Task: estimate the ML-r2SCAN+rVV10 shifted to the HSE06 gap result for Fr2LiLaCl6 in R-3m.
Answer: refractive index extrapolated to infinite wavelength 1.70

Task: estimate the ML-r2SCAN+rVV10 shifted to the HSE06 gap result for Rb2AgCdBr5 in Cmc21.
Answer: refractive index extrapolated to infinite wavelength 1.85

Task: estimate the ML-r2SCAN shifted to the HSE06 gap result for Li4HfS4 in Pnma.
Answer: refractive index extrapolated to infinite wavelength 2.05

Task: estimate the ML-r2SCAN shifted to the HSE06 gap result for Rb2H3IO6 in C2/m.
Answer: refractive index extrapolated to infinite wavelength 1.65

Q: What does ML-r2SCAN shifted to the HSE06 gap give for BaCa2MgO4 in Cmcm?
A: The refractive index extrapolated to infinite wavelength is 1.82.

Q: What does ML-r2SCAN+rVV10 shifted to the HSE06 gap give for LaYS3 in P21/c?
A: The refractive index extrapolated to infinite wavelength is 2.53.

Q: What does ML-r2SCAN+U shifted to the HSE06 gap give for SrSnVO5 in C2/c?
A: The refractive index extrapolated to infinite wavelength is 1.94.

Task: estimate the ML-r2SCAN+rVV10 shifted to the HSE06 gap result for Gd10F16ClN3O3 in Cc.
Answer: refractive index extrapolated to infinite wavelength 1.83

Q: What does ML-r2SCAN shifted to the HSE06 gap give for FrPb(GeO3)F in P-6m2?
A: The refractive index extrapolated to infinite wavelength is 1.84.

Task: estimate the ML-r2SCAN shifted to the HSE06 gap result for Yb2Si2Sb2H11 in P-1.
Answer: refractive index extrapolated to infinite wavelength 2.44

Q: What does ML-r2SCAN+rVV10 shifted to the HSE06 gap give for Tl2NaNpS4 in P2/m?
A: The refractive index extrapolated to infinite wavelength is 2.94.

Task: estimate the ML-r2SCAN+rVV10 shifted to the HSE06 gap result for Be6H4Cl2CuN2O in P21/m.
Answer: refractive index extrapolated to infinite wavelength 1.82

Task: estimate the ML-r2SCAN shifted to the HSE06 gap result for InAlS3 in P61.
Answer: refractive index extrapolated to infinite wavelength 2.28

Task: estimate the ML-r2SCAN+rVV10 shifted to the HSE06 gap result for Cs2ZrO3 in Cmme.
Answer: refractive index extrapolated to infinite wavelength 1.81

Task: estimate the ML-r2SCAN+U shifted to the HSE06 gap result for BiBaCrN5 in P21/c.
Answer: refractive index extrapolated to infinite wavelength 2.80

Q: What does ML-r2SCAN+rVV10 shifted to the HSE06 gap give for Rb2ScCl5 in I4mm?
A: The refractive index extrapolated to infinite wavelength is 1.65.

Task: estimate the ML-r2SCAN+rVV10 shifted to the HSE06 gap result for C10H14F6N2O4Mn2 in P-1.
Answer: refractive index extrapolated to infinite wavelength 1.590

Q: What does ML-r2SCAN shifted to the HSE06 gap give for BiIn2SbO8 in Cmmm?
A: The refractive index extrapolated to infinite wavelength is 2.14.

Task: estimate the ML-r2SCAN shifted to the HSE06 gap result for Na5MgReBF15 in Cc.
Answer: refractive index extrapolated to infinite wavelength 1.444

Q: What does ML-r2SCAN+rVV10 shifted to the HSE06 gap give for CsAgBaCl4 in P21/m?
A: The refractive index extrapolated to infinite wavelength is 1.74.

Q: What does ML-r2SCAN shifted to the HSE06 gap give for NaLiPbF6 in P-31c?
A: The refractive index extrapolated to infinite wavelength is 1.490.

Task: estimate the ML-r2SCAN shifted to the HSE06 gap result for Sr2AlSbO5 in C2/c.
Answer: refractive index extrapolated to infinite wavelength 1.90

Q: What does ML-r2SCAN shifted to the HSE06 gap give for La2NI3 in Ibam?
A: The refractive index extrapolated to infinite wavelength is 2.24.

Task: estimate the ML-r2SCAN shifted to the HSE06 gap result for Cs2NaGdHF5 in Amm2.
Answer: refractive index extrapolated to infinite wavelength 1.519

Task: estimate the ML-r2SCAN shifted to the HSE06 gap result for Ag3Ta3Si2O13 in P-62m.
Answer: refractive index extrapolated to infinite wavelength 2.02

Task: estimate the ML-r2SCAN+rVV10 shifted to the HSE06 gap result for Rb2PtCl4F2 in I4/mmm.
Answer: refractive index extrapolated to infinite wavelength 1.78

Q: What does ML-r2SCAN shifted to the HSE06 gap give for RbK2PuO5 in Immm?
A: The refractive index extrapolated to infinite wavelength is 1.91.

Q: What does ML-r2SCAN+rVV10 shifted to the HSE06 gap give for CuAuGeSe3 in R32?
A: The refractive index extrapolated to infinite wavelength is 3.44.

Task: estimate the ML-r2SCAN shifted to the HSE06 gap + spin-orbit coupling result for Ba8Ac14Mn7Nb2O41 in P4/mbm.
Answer: refractive index extrapolated to infinite wavelength 2.09

Task: estimate the ML-r2SCAN shifted to the HSE06 gap result for Sr3Al2N4 in Pm-3m.
Answer: refractive index extrapolated to infinite wavelength 2.20

Task: estimate the ML-r2SCAN shifted to the HSE06 gap result for Ba2(PO4)F in C2/c.
Answer: refractive index extrapolated to infinite wavelength 1.67

Task: estimate the ML-r2SCAN shifted to the HSE06 gap result for NaC3O3N3H3Cl in P63/mmc.
Answer: refractive index extrapolated to infinite wavelength 1.63